compound & functional & remark & electron barrier height [eV] \\
\hline
Mo2B(001) (I4/mcm)/ZrO2(111) (Fm-3m) Schottky contact & ML-r2SCAN+rVV10 with HSE06 band edges & this method failed a lab check & 1.3 \\
Im-3m V(110) on I4/mmm Sm2O2Te(101) & ML-r2SCAN+rVV10 with HSE06 band edges & this method failed a lab check; 4f levels left out & 0.2 \\
TaB(010) (Cmcm)/CuBSe2(110) (I-42d) Schottky contact & ML-r2SCAN+rVV10 with HSE06 band edges & this method failed a lab check & 1.5 \\
CoSi(100) (P2_13)/Na3As(100) (Fm-3m) Schottky contact & ML-r2SCAN+rVV10 with HSE06 band edges & this method failed a lab check & 0.3 \\
YPd3(111) (Pm-3m)/La2Si2O7(100) (P2_1/c) Schottky contact & ML-r2SCAN+rVV10 with HSE06 band edges & this method failed a lab check & 2.8 \\
B13C2(01-12) (R-3m)/InSe(0001) (P6_3/mmc) Schottky contact & ML-r2SCAN+rVV10 with HSE06 band edges & this method failed a lab check & 0.5 \\
NbP(001) (I4_1md)/ZnTe(110) (F-43m) Schottky contact & ML-r2SCAN+rVV10 with HSE06 band edges & this method failed a lab check & 1.1 \\
V3B4(001) (Immm)/InGaZnO4(11-20) (R3m) Schottky contact & ML-r2SCAN+rVV10 with HSE06 band edges & this method failed a lab check & -0.1 \\
CuAl2(110) (I4/mcm)/Zr3GeO8(001) (I-42m) Schottky contact & ML-r2SCAN+rVV10 with HSE06 band edges & this method failed a lab check & 1.0 \\
Ti2InN(10-10) (P6_3/mmc)/NaMgAs(001) (P4/nmm) Schottky contact, lattice match 2 & ML-r2SCAN+rVV10 with HSE06 band edges & this method failed a lab check & 0.6 \\
I4/mmm TiAl3(112) on R-3 CaSnF6(01-12) & ML-r2SCAN+rVV10 with HSE06 band edges & this method failed a lab check & 0.9 \\
CoGa3(001) (P4_2/mnm)/BaSe(100) (Fm-3m) Schottky contact & ML-r2SCAN+rVV10 with HSE06 band edges & this method failed a lab check & 0.8 \\
WC(10-10) (P-6m2)/TaVO5(100) (Pnma) Schottky contact & ML-r2SCAN+rVV10 with HSE06 band edges & this method failed a lab check & 0.2 \\
YRh2(100) (Fd-3m)/BaMgF4(010) (Cmc2_1) Schottky contact & ML-r2SCAN+rVV10 with HSE06 band edges & this method failed a lab check & 2.0 \\
Nb2AlC(0001) (P6_3/mmc)/SrZnF4(101) (I4_1/a) Schottky contact & ML-r2SCAN+rVV10 with HSE06 band edges & this method failed a lab check & 1.4 \\
HfTe2(0001) (P-3m1)/Ca2Ge(100) (Pnma) Schottky contact & ML-r2SCAN+rVV10 with HSE06 band edges & this method failed a lab check & 0.8 \\